Estimated by a model fitted to DFT

diamond-cubic C (Fd-3m), Li–vacancy pair moving on the C sublattice, 1- charge state
functional: estimated HSE
migration barrier: 7.7 eV

WC-type TaN (P-6m2), Co–vacancy pair moving on the N sublattice
functional: ML-predicted r²SCAN
migration barrier: 4.79 eV

α-quartz GeO2 (P3_121), interstitial P diffusion, 1+ charge state
functional: ML-estimated r²SCAN
migration barrier: 1.3 eV

Te1 Zn1, interstitial S diffusion, neutral charge state
functional: estimated HSE
migration barrier: 0.76 eV

O1 Zn1, interstitial Ba diffusion, 2+ charge state
functional: ML-estimated r²SCAN
migration barrier: 0.73 eV

bixbyite In2O3 (Ia-3), P–vacancy pair moving on the O sublattice, 1+ charge state
functional: ML-predicted r²SCAN
migration barrier: 2.23 eV

monoclinic HfO2 (P2_1/c), interstitial Cu diffusion, 1- charge state
functional: ML-estimated r²SCAN
migration barrier: 1.99 eV

Nb, Re–vacancy pair moving on the Nb sublattice
functional: ML-predicted r²SCAN
migration barrier: 1.64 eV

tetragonal ZrO2 (P4_2/nmc), interstitial Ag diffusion, 1+ charge state
functional: estimated r²SCAN
migration barrier: 1.64 eV

rutile SnO2 (P4_2/mnm), interstitial C diffusion, 2- charge state
functional: ML-estimated r²SCAN
migration barrier: 1.52 eV

zinc blende BAs (F-43m), interstitial vanadium diffusion, 3+ charge state
functional: estimated HSE
migration barrier: 2.37 eV

SiC (F-43m), Cr migration by the interstitial mechanism, 3C, charge 0
functional: ML-predicted HSE
migration barrier: 3.3 eV

Se1 Zn1, As–vacancy pair moving on the Se sublattice, neutral charge state
functional: surrogate r²SCAN
migration barrier: 1.91 eV

In1 P1, interstitial K diffusion, 1+ charge state
functional: surrogate r²SCAN
migration barrier: 1.19 eV

TiN (Fm-3m), Cl migration by the vacancy mechanism, rock-salt, on N's site, paired with a vacancy of N
functional: estimated r²SCAN
migration barrier: 3.57 eV

bixbyite Y2O3 (Ia-3), interstitial Hf diffusion, 2+ charge state
functional: estimated HSE
migration barrier: 2.11 eV

BeO (P63mc), Ge migration by the vacancy mechanism, wurtzite, on Be's site, paired with a vacancy of Be, charge -2
functional: estimated r²SCAN
migration barrier: 2.23 eV

bcc Ta (Im-3m), S–vacancy pair moving on the Ta sublattice
functional: ML-estimated r²SCAN
migration barrier: 1.11 eV

rhombohedral YOF (R-3m), interstitial Pd diffusion, 2+ charge state
functional: estimated HSE
migration barrier: 2.03 eV

Si, interstitial Br diffusion, 1- charge state
functional: ML-predicted HSE
migration barrier: 1.23 eV

bulk 2H-MoS2 (P6_3/mmc), interstitial Y diffusion, 3+ charge state
functional: ML-r²SCAN
migration barrier: 1.46 eV

As1 Ga1, interstitial Hf diffusion, 2+ charge state
functional: ML-r²SCAN
migration barrier: 1.74 eV

Ge, interstitial Nb diffusion, 1- charge state
functional: surrogate r²SCAN
migration barrier: 1.47 eV

fluorite-type CaF2 (Fm-3m), interstitial Cr diffusion, 2+ charge state
functional: estimated HSE
migration barrier: 1.79 eV

ZnS (F-43m), La migration by the interstitial mechanism, zinc-blende, charge +3
functional: ML-r²SCAN
migration barrier: 1.36 eV

ordered ferroelectric Hf0.5Zr0.5O2 (Pc), interstitial Si diffusion, neutral charge state
functional: estimated r²SCAN
migration barrier: 1.25 eV

ordered zinc blende In0.5Ga0.5As (P-4m2), interstitial Cr diffusion, 3+ charge state
functional: estimated r²SCAN
migration barrier: 1.03 eV

Al1 As1, interstitial Si diffusion, 2- charge state
functional: ML-r²SCAN
migration barrier: 0.98 eV

hexagonal La2O3 (P-3m1), Na–vacancy pair moving on the La sublattice, 5- charge state
functional: ML-predicted r²SCAN
migration barrier: 1.76 eV

Mo, Ca–vacancy pair moving on the Mo sublattice
functional: surrogate r²SCAN
migration barrier: 1.61 eV

GaN (P63mc), P migration by the interstitial mechanism, wurtzite, charge +1
functional: ML-r²SCAN
migration barrier: 1.21 eV

zircon-type HfSiO4 (I4_1/amd), interstitial Fe diffusion, 2+ charge state
functional: ML-r²SCAN
migration barrier: 0.56 eV